1. BaS₈ (No. 5), Ba antisite on the S site (Ba_{S}), growth conditions giving the lowest defect formation energy: ML-r2SCAN with HSE06 band edges (remark: further charges may be stable) formation energy with the Fermi level at midgap 2.2 eV
2. CuZn2AlSe4 (I-42m), interstitial N: an ML model of the study of a defect (r2SCAN, against HSE06's band edges) (remark: further charges may be stable) defect formation energy at mid-gap under the most favorable growth conditions 3.9 eV
3. Ge(SeO3)2 (P21/c), Sb on Ge's site, in the growth that favours it most: ML-r2SCAN with HSE06 band edges (remark: further charges may be stable) formation energy with the Fermi level at midgap 0.3 eV
4. MoWS₄ (No. 164), Se at the S position (Se_{S}), growth conditions giving the lowest defect formation energy: ML-r2SCAN+rVV10 with HSE06 band edges (remark: further charges may be stable) formation energy with the Fermi level at midgap 0.0 eV
5. Be₂CdSe₃ (No. 43), Al at the Be position (Al_{Be}), growth conditions giving the lowest defect formation energy: ML-r2SCAN with HSE06 band edges (remark: further charges may be stable) formation energy with the Fermi level at midgap 0.2 eV
6. Ti₂PdSr₄O₁₀ (No. 64), Sr vacancy defect (Vac_{Sr}), growth conditions giving the lowest defect formation energy: ML-r2SCAN with HSE06 band edges (remark: further charges may be stable) formation energy with the Fermi level at midgap 1.8 eV
7. tetragonal lithium metaborate, F at the O position (F_{O}), growth conditions giving the lowest defect formation energy: ML-r2SCAN with HSE06 band edges (remark: further charges may be stable) formation energy with the Fermi level at midgap 1.7 eV
8. Zn₃MgO₄ (No. 31), Ga at the Zn position (Ga_{Zn}), growth conditions giving the lowest defect formation energy: ML-r2SCAN with HSE06 band edges (remark: further charges may be stable) formation energy with the Fermi level at midgap -1.0 eV